These calculated values have been blurred a little, so none is exact

Q: What does approximate HSE06 give for magnesium at a copper site in cuprite Cu2O?
A: The transition level above valence band (+1/0) is 1.73 eV.

Task: estimate the approximate HSE06 result for a C_O substitution next to Si substituting for Ga in beta-Ga2O3 (space group C2/m) (remark: C_O–Si_Ga(+5) may not be converged).
Answer: +5/+1 ionization level above the VBM 1.87 eV

Task: estimate the approximate HSE06 result for one Si atom in place of a host Al atom paired with substitutional C on the Al site at nearest-neighbour distance in alpha-Al2O3 (space group R-3c) (remark: C_Al–Si_Al(-2) has rearranged away from the named sites; the host may rearrange around C_Al–Si_Al(-2)).
Answer: thermodynamic -1/-2 level above the valence band 5.69 eV

Task: estimate the approximate HSE06 result for substitutional N on the B site immediately neighbouring substitutional B on the N site in h-BN (space group P63/mmc).
Answer: ε(+1/0) above the valence band maximum 0.45 eV

Q: What does approximate HSE06 give for the As_Si-C_O complex in α-quartz SiO2 (remark: As_Si–C_O(+1) can rearrange into a lower defect; As_Si–C_O can rearrange into a lower defect)?
A: The thermodynamic charge transition level (+1/0) from the valence band is 3.18 eV.

Task: estimate the approximate HSE06 result for a nearest-neighbor pair of the Zr vacancy and Ta in place of one Hf atom in HfZrO4 (space group Pc) (an ordered alloy) (remark: Ta_Hf–v_Zr can rearrange into a lower defect).
Answer: ε(-1/-3) above the valence band maximum 1.85 eV

Q: What does approximate HSE06 give for S on O's site next to interstitial Cu in monoclinic HfO2 (remark: a level of S_O–Cu_i may be missing)?
A: The thermodynamic +1/-1 level above the valence band is 5.29 eV.

Task: estimate the approximate HSE06 result for one F atom in place of a host O atom paired with the Y-on-Sn substitution at nearest-neighbour distance in α-SnO (space group P4/nmm) (remark: F_O–Y_Sn(+2) has rearranged away from the named sites; F_O–Y_Sn(0) has rearranged away from the named sites).
Answer: thermodynamic +2/0 level above the valence band 0.4 eV

Task: estimate the approximate HSE06 result for Hf on Al's site next to Mg on Al's site in wurtzite AlN.
Answer: +1/0 thermodynamic level (from VBM) -0.15 eV

Task: estimate the approximate HSE06 result for gallium in place of one silicon atom beside a gold atom occupying a silicon site in diamond cubic Si (remark: at or just beyond a band edge in HSE06).
Answer: (+2/+1) level measured from the valence band maximum -0.36 eV

Q: What does approximate HSE06 give for the Al_Ga-V_Ga pair in crystalline InGaZnO4, with Ga and Zn ordered in rows (remark: the host may rearrange around Al_Ga–v_Ga(0); Al_Ga–v_Ga can rearrange into a lower defect)?
A: The energy of the 0/-2 transition above the valence band top is 1.71 eV.

Q: What does approximate HSE06 give for O substituting for F paired with Y substituting for Ca in fluorite CaF2 (remark: the host may rearrange around O_F–Y_Ca(+2))?
A: The thermodynamic +2/+1 level above the valence band is 2.05 eV.

Q: What does approximate HSE06 give for the nearest-neighbour pair of a vacant C site and Ge substituting for C in C (space group Fd-3m)?
A: The +1/0 thermodynamic level (from VBM) is 0.27 eV.

Q: What does approximate HSE06 give for a complex of the N vacancy and a Si vacancy in beta-Si3N4 (space group P63/m)?
A: The transition level above valence band (0/-1) is 1.71 eV.

Task: estimate the approximate HSE06 result for substitutional Se on the P site paired with P substituting for In at nearest-neighbour distance in ZB InP.
Answer: transition level above valence band (+2/+1) 0.09 eV

Task: estimate the approximate HSE06 result for the V_O defect paired with B occupying one Be site at nearest-neighbour distance in wurtzite BeO (remark: B_Be–v_O(-3) can rearrange into a lower defect; B_Be–v_O can rearrange into a lower defect).
Answer: (-1/-3) level measured from the valence band maximum 8.32 eV

Q: What does approximate HSE06 give for a N_O substitution next to a Si_Ge substitution in rutile GeO2 (space group P42/mnm)?
A: The (0/-1) level measured from the valence band maximum is 2.65 eV.

Task: estimate the approximate HSE06 result for the Si_Ga-V_P complex in zinc-blende GaP (remark: Si_Ga–v_P can rearrange into a lower defect).
Answer: thermodynamic +2/0 level above the valence band 1.26 eV

Task: estimate the approximate HSE06 result for the Mg_Zr-Mg_Zr complex in monoclinic ZrO2 (remark: the host may rearrange around Mg_Zr–Mg_Zr(-1)).
Answer: -1/-2 ionization level above the VBM 1.72 eV

Task: estimate the approximate HSE06 result for a complex of carbon substituting for nitrogen and an iron atom occupying a gallium site in alpha-GaN.
Answer: 0/-1 charge-state transition energy above the VBM 1.41 eV

Q: What does approximate HSE06 give for a nearest-neighbor pair of Zr replacing a Sc atom and Al substituting for Sc in cubic Sc2O3 (space group Ia-3)?
A: The transition level for 0/-1 relative to the VBM is 5.42 eV.

Task: estimate the approximate HSE06 result for a single Al atom replacing Mg next to a single B atom replacing Mg in MgO (space group Fm-3m) (remark: Al_Mg–B_Mg(-1) has rearranged away from the named sites; Al_Mg–B_Mg(-3) can rearrange into a lower defect; Al_Mg–B_Mg(-3) has rearranged away from the named sites; the host may rearrange around Al_Mg–B_Mg(-3); some electrons of Al_Mg–B_Mg(-3) may be the host's own; Al_Mg–B_Mg can rearrange into a lower defect).
Answer: transition level above valence band (-1/-3) 6.08 eV

Q: What does approximate hybrid DFT (HSE06) give for Be on Si's site next to vanadium (V, which isn't a vacancy) on Si's site in 4H-SiC (space group P63mc)?
A: The (−/2−) CTL above the VBM is 2.11 eV.

Task: estimate the approximate HSE06 result for a nearest-neighbor pair of substitutional Ge on the Y sublattice and Ca at an Y site in cubic Y2O3 (space group Ia-3).
Answer: 0/-2 level, VBM-referenced 3.45 eV